Q: What does ML-HSE06 give for Rb11LiV15PO46 (#1)?
A: The predicted band gap is 4.4 eV.